These calculated values have been blurred a little, so none is exact.

Note on I-42m Ag2BaGeS4(001) on Fm-3m BaTe(100): valence offset (film less substrate) with approximate r2SCAN+rVV10 with HSE06 band edges is about 0.7 eV.
Note on a Mg_B-N_B pair in h-BN: binding energy (positive if they attract) (between neutral defects) with approximate HSE06 is 1.92 eV.
The approximate PBE0 functional places the binding energy (positive if they attract) (Al_Ga(0) + C_O(-2) → Al_Ga–C_O(-2)) for an Al_Ga-C_O pair in β-Ga2O3 at -0.6 eV.
The table lists the approximate HSE06 binding energy (positive if they attract) (between neutral defects) for a Sn_Si-Cl_i pair in c-Si as -0.39 eV.
Our approximate HSE06 estimate of the binding energy (positive if they attract) (Fermi level at the valence band's top) for a W_In-O_i pair in ZnGaInO4 (P2/m, #10, alloy with ordered site occupancy) (remark: W_In(+3) may not be converged) is -0.34 eV.
Next is Al migration by the vacancy mechanism in Cu (Fm-3m, fcc, on Cu's site, paired with a vacancy of Cu), where approximate r²SCAN puts the activation energy of diffusion at 2.23 eV.
Result for the In0.5Al0.5As/In0.6875Al0.3125As heterojunction on a (001) InP substrate, approximate HSE06 with spin–orbit coupling level, hole barrier from the first layer into the second: about -0.24 eV.
Within approximate r²SCAN, the migration barrier (in all three dimensions) for W migration by the vacancy mechanism in ZrN (Fm-3m, rock-salt, on Zr's site, paired with a vacancy of Zr) (remark: The lowest form has the vacancy as far from the guest as the definition allows, so they may repel, and be kept together only by the definition) comes to 3.8 eV.
